Predictions of a model fitted to DFT for possibly hypothetical materials (not first-principles results)

1. O5 P2 (space group C2/m): ML-r²SCAN and r²SCAN+rVV10 static k value 5.65
2. thorium titanium molybdenum nitride (Th3TiMo2N6) (space group R-3m): ML-r²SCAN enthalpy of formation -1.41 eV per atom
3. W0.4Y0.31B0.16Si0.13OxNy glass (N/(N+O) = 0.31): ML-r²SCAN+rVV10 (remark: a learned potential made the glass) energy of formation ΔE_f -2.34 eV per atom
4. As1 Mg2 N1 Zn1 (space group Cm): ML-r²SCAN hole effective mass 0.41 m₀
5. Sc-Ir compound Sc3Ir2 (space group I4/mmm), (213) surface: ML-r²SCAN+rVV10 surface energy 1.79 J/m²
6. Al0.82Si0.18O1.59 glass: ML-r²SCAN (remark: a learned potential made the glass) per-atom formation energy -3.08 eV per atom
7. hafnium cobalt silicide (Hf3CoSi3) (space group C2/m), (100) surface: ML-r²SCAN workfunction 3.92 eV
8. orthorhombic MoO3(100) grown on tetragonal Cu2HgGeS4(110): ML-r²SCAN+rVV10 with HSE06 band edges hole barrier from MoO3 into Cu2HgGeS4 -2.34 eV
9. S7Si24W69 glass: ML-r²SCAN with HSE06's shift (remark: a learned potential made the glass; this method failed a lab check) predicted E_g (Tauc) 2.88 eV
10. Pt(111)/Mo-terminated rhombohedral MoB2-type MoB2(0001) interface: ML-r²SCAN+rVV10 (remark: this method failed a lab check) work of separation 5.57 J/m²
11. MoNi4 on InGaP2(001): ML-r²SCAN interface energy per unit area -0.05 J/m²
12. Au2 Cu6 Mg4 O17 P2 (space group P21), (102) surface: ML-r²SCAN ionization potential 5.45 eV
13. monolayer HfS2 supported on Hf(0001): ML-r²SCAN+rVV10 with HSE06 band edges (remark: this method failed a lab check) Φ_Bn 0.43 eV
14. ordered Ga0.75In0.25Sb (space group P-43m): ML-HSE06, on the structure from r²SCAN+rVV10 ε_∞ (HSE06) 14.3
15. scandium gold aluminum carbide (Sc4AuAlC2) (space group P-6m2): ML-r²SCAN predicted energy gap 0.00 eV
16. TiN(001)/spinel-type MgGa2O4(001) interface: ML-r²SCAN+rVV10 (remark: this method failed a lab check) work of separation 1.25 J/m²
17. As2 Cd1 Si1 (space group I-42d), point defect Ag(Cd): ML-HSE (remark: further charges may be stable) (0/1−) defect level above the top of the valence band 0.07 eV
18. sodium bismuth selenide (NaBiSe2) (space group Fd-3m), temperature: 300: ML-r²SCAN+rVV10 average LTC at 300 K excluding isotope scattering, from r2SCAN Boltzmann transport calculations 1.30 W/m·K
19. cubic ZnS(110) grown on tetragonal SrAu2O4(100), coincidence cell 2: ML-r²SCAN+rVV10 with HSE06 band edges hole barrier from ZnS into SrAu2O4 0.60 eV
20. Hf (space group P63/mmc), dilute Ni solute: ML-r²SCAN ΔH_sol (elemental solute reference) 0.69 eV
21. lutetium yttrium hafnium oxide (Lu3YHf4O14) (space group R-3m): ML-r²SCAN r2SCAN-calculated ε_inf 4.30
22. ordered Ga0.875Al0.125P (space group F-43m), Al_Ga–Ga_Al double antisite, charge: 0: ML-r²SCAN defect formation energy E_form of a closely spaced antisite pair -0.03 eV
23. Zr-Ag-Au compound Zr2Ag3Au2 (space group Cmmm), neutral point defect Vac(Au), Au-rich: ML-r²SCAN defect formation energy 1.84 eV
24. barium gold gallium sulfide (BaAu3GaS4) (space group C2/c): ML-r²SCAN+rVV10 enthalpy of formation -0.83 eV per atom
25. Lu4Hf3Se12 (space group C2/m), Lu on Se's site: ML-r²SCAN with HSE06 band edges (remark: further charges may be stable) (1+/0) defect level above the top of the valence band 1.56 eV
26. GaAs1−xPx (x = 0.4375)/HgxMg1−xS (x = 0.5625) interface (substrate: Zn0.4375Mg0.5625Se(001)): ML-HSE06+SOC (remark: this method failed a lab check) hole barrier from GaAs0.5625P0.4375 into Hg0.5625Mg0.4375S 1.17 eV
27. Y5Mn3Al12Cu3Pt6 (space group R3m): ML-GGA-PBEsol bulk resistivity at room temperature 62 μΩ-cm
28. Ca3 P14 Si8 (space group P21/c): ML-HSE predicted energy gap 1.47 eV
29. β-(AlxIn1−x)2O3 (x = 0.75)/β-Al0.5In0.25Ga1.25O3 interface (substrate: β-Ga2O3(001)): an ML model of a dielectric-dependent hybrid+SOC (remark: this method failed a lab check) hole barrier from β-Al1.5In0.5O3 into β-Al0.5In0.25Ga1.25O3 -0.34 eV
30. RbH11C18O7 (space group P21/c): ML-r²SCAN+rVV10 enthalpy of formation -0.38 eV per atom
31. cobalt hafnium tantalum nitride (CoHf2Ta2N5) (space group R-3m): ML-r²SCAN enthalpy of formation -1.25 eV per atom
32. KS2O3 (space group Cc), F on O's site: ML-r²SCAN with HSE06 band edges (remark: further charges may be stable) (0/1−) defect level above the top of the valence band 2.58 eV